Surrogate-model predictions

We ran estimated DFT-HSE06 on O-vacancy-assisted migration of O-site I in ZnO (zinc oxide) (q=+3) and found that its migration barrier is 1.98 eV.

We ran surrogate DFT-HSE06 on Cd migration by the vacancy mechanism in YOF in R-3m (rhombohedral, on Y's site, paired with a vacancy of Y, charge -3) and found that its migration barrier is 2.87 eV.

We ran ML-estimated DFT-HSE06 on Si migration by the interstitial mechanism in AlAs in F-43m (zinc-blende, charge 0) and found that its migration barrier is 0.97 eV.

We ran estimated DFT-HSE06 on S_i diffusion in SiC (silicon carbide) in F-43m, No. 216 (3C, q=+1) and found that its migration barrier is 1.92 eV.

When Sb migration by the interstitial mechanism in ZnSe in F-43m (zinc-blende, charge 0) is calculated with estimated DFT-r2SCAN, the migration barrier is 0.66 eV.

We ran estimated DFT-HSE06 on Sn_i diffusion in ZnTe (zinc telluride) (q=+2) and found that its migration barrier is 1.09 eV.

When Re_i diffusion in ZrSiO4 (zirconium silicate) in I41/amd, No. 141 (zircon-type, q=+3) is calculated with estimated DFT-r2SCAN, the migration barrier is 1.21 eV.

When P_i diffusion in Si2N2O (disilicon dinitride oxide) in Cmc21, No. 36 (orthorhombic, q=+3) is calculated with estimated DFT-r2SCAN, the migration barrier is 1.47 eV.

When Ge_i diffusion in WSe2 (tungsten diselenide) in P63/mmc, No. 194 (bulk 2H, q=-2) is calculated with surrogate DFT-HSE06, the migration barrier is 1.28 eV.

When Pd_i diffusion in GaN (gallium nitride) (q=+1) is calculated with ML-predicted DFT-r2SCAN, the migration barrier is 0.63 eV.

We ran surrogate DFT-r2SCAN on Sb_i diffusion in ZnS (zinc sulfide) in F-43m, No. 216 (zinc-blende, q=+1) and found that its migration barrier is 0.71 eV.

We ran ML-DFT-r2SCAN on Na migration by the vacancy mechanism in Ga2O3 in C2/m (β-phase, on Ga's site, paired with a vacancy of Ga, charge -5) and found that its migration barrier is 1.97 eV.

We ran ML-predicted DFT-r2SCAN on He_i diffusion in TiN (titanium nitride) and found that its migration barrier is 0.82 eV.

We ran estimated DFT-r2SCAN on Si-vacancy-assisted migration of Si-site Nb in Si (silicon) (q=0) and found that its migration barrier is 1.95 eV.

We ran estimated DFT-r2SCAN on As_i diffusion in WS2 (tungsten disulfide) in P63/mmc, No. 194 (bulk 2H, q=+1) and found that its migration barrier is 0.78 eV.

When O-vacancy-assisted migration of O-site Te in ZrO2 (zirconia) in P21/c, No. 14 (monoclinic, q=+2) is calculated with estimated DFT-HSE06, the migration barrier is 2.71 eV.